Estimates for ideal, clean interfaces

When hexagonal InGaO$_3$ (10-12) with a cubic V$_3$Sn (100) overlayer is calculated with ML-predicted r2SCAN+rVV10 (remark: this method failed a lab check: work of separation), the interfacial work of separation is 2.87 J m⁻².